Throughout this document, values are a machine-learned model's estimates of what the named functional would produce, not calculations or measurements. Some random noise has been added.

Within the estimated r2SCAN approximation, the segregation energy per atom (most stable interface position minus a position inside the semiconductor) for a substitutional Ga atom at the Si(111) face beneath a layer of Er (remark: an idealized interface) takes the value -0.5 eV.
The estimated HSE06 result for the neutral-pair binding energy (positive when the pair is more stable than its separate neutral parts) of an extra W atom between lattice sites next to La occupying one Si site in SiGe is about 2.15 eV.
Estimated HSE06 puts the defect-defect binding energy for substitutional Mg on the Ga site immediately neighbouring the As vacancy in InGaAs2 (P-4m2) (remark: all defects neutral) at about 1.4 eV.
In the estimated r2SCAN description of a film of Nb(110) on LaScO3(010) (orthorhombic perovskite structure) with a sheet density of 4.6e14 C atoms per cm² at the interface (remark: not checked against measurements), the film-substrate work of separation (including relaxation, with the impurity remaining on the surface where it is more stable) is 2.70 J/m².
When the Na interstitial next to one O atom in an interstitial position in SiGe (remark: all defects neutral) is treated with estimated HSE06, the binding energy is 0.8 eV.
Question: For the nearest-neighbour pair of Ti occupying one Be site and the O interstitial in BeO (remark: all defects neutral), what is the binding energy in estimated HSE06? Answer: 4.6 eV.
In estimated HSE06, the total binding energy (neutral cluster relative to all its separate neutral parts, positive if bound) associated with a monovacancy with two N and two Sb substituted in its first shell in silicon is 8.2 eV.
Next is the Ru_Si substitutional defect as a nearest neighbour of the As_Si substitutional defect in SiGe, ordered as zinc blende (the real alloy is random), where estimated HSE06 puts the pairing energy (isolated neutral defects minus neutral pair, positive if bound) at 1.3 eV.
The estimated r2SCAN data give the segregation energy per atom (most stable interface position minus a position inside the semiconductor) for an interstitial Na atom sitting between the Lu film and the Si(001) surface (remark: an idealized interface) as about -1.4 eV.
The estimated HSE06 functional places the defect-pair binding energy (all species neutral, positive for attraction) for a complex of substitutional W and substitutional Mg on the Si site at nearest-neighbour separation in silicon at 1.13 eV.
